To the reader: each result here is what a machine-learned model estimates the named functional would give, not a calculation or measurement. Some random noise has been added.

ML-estimated HSE06 predicts the pairing energy (energy released on pairing) for neutral defects for the V_{S}–Na_{Mo} center in 2H-moly disulfide (No. 194) to be 2.33 eV.
Question: For Ba at the Zn position complexed with Se at the O position in monoclinic InGaZnO$_{4}$ (indium gallium zinc oxide) (No. 10, compositionally ordered alloy), what is the binding energy (positive if they attract) (between neutral defects) in ML-estimated HSE06? Answer: about -0.5 eV.
Q: What is the ML-estimated r²SCAN segregation energy (dopant energy at the best interface site minus that inside the semiconductor) for the Ta interstitial at the plane of contact between TiAl (L10) and Si (100) (remark: an idealized interface)? A: -2.98 eV.
If you need the binding energy (positive if they attract) (between neutral defects) for a Sn substitutional on Sc paired with a Ge substitutional on Sc in C-type O₃Sc₂, ML-estimated HSE06 gives 0.2 eV.
When interstitial Cr attached to the Ga2V complex in diamond cubic elemental silicon is treated with ML-estimated HSE06, the incremental binding energy (separate cluster and interstitial minus the combined complex, all neutral) is 2.4 eV.
In this work, the best-site segregation energy (interface minus semiconductor interior) for a single Cr interstitial in the interfacial region of La/Si (100) (remark: an idealized interface) at the ML-estimated r²SCAN level is about -1.7 eV.
The value we adopt for the ML-estimated HSE06 binding energy (positive if they attract) (between neutral defects) of a complex of Li at an interstitial site and Sb substituting for N in wurtzite AlN (P63mc) is 0.2 eV.
What does ML-estimated r²SCAN give for the segregation energy of substitutional Zn at an interface site in the TaC/Si (100) stack (remark: an idealized interface)? -2.0 eV.
The entry for Sc (0001) on W2C (111) with 1.2e15 atoms/cm² of P between them (remark: this method has passed no lab check, and failed one on pairs that react) records the ML-estimated r2SCAN+rVV10 interfacial work of separation (both surfaces relaxed, impurity retained by the one that binds it more strongly) as about 1.6 J m⁻².
With exchange and correlation described by ML-estimated HSE06, the total neutral-cluster binding energy for a cluster of one Zn and two S substituted next to a vacancy in diamond cubic Si (Fd-3m) is about 6.87 eV.
ML-estimated r²SCAN relaxed work of adhesion for an interface holding a sheet density of 9.4e14 Si atoms per cm² between Fe (110) and Ni2B (101) (remark: not checked against measurements): 3.2 J m⁻².
For the bulk-to-interface transfer energy (dopant energy at the best interface site minus that in the semiconductor) for Be on the Si sublattice in the interfacial region of Zr5Si3 (Mn5Si3 type)/Si (111) (remark: an idealized interface), the ML-estimated r²SCAN value is about -1.5 eV.
The predicted relaxed work of adhesion for Cr (110) bonded to rock salt-structured TaN (001) with 8.7 atoms of F per square nanometre in between (remark: this method has passed no lab check, and failed one on pairs that react), using ML-estimated r2SCAN+rVV10, is 1.05 J m⁻².
System: Ag (001) deposited over B at an areal density of 10.6 nm^-2 on SrO (001) (remark: not checked against measurements); functional: ML-estimated r²SCAN; work of separation (relaxed separated slabs minus the joined interface, per unit area, with the impurity on its preferred side): 1.3 J m⁻².
The ML-estimated HSE06 functional places the association energy (energy cost of separating the pair) for neutral pair from neutral constituents for the complex formed by a Cr interstitial defect and a substitutional Mg impurity at the Ti site in rutile TiO2 at 4.7 eV.
The ML-estimated r²SCAN value of the segregation energy per dopant atom for Ge at a site normally held by Si at the interface that Si (100) forms with Bi (remark: an idealized interface) is -0.2 eV.
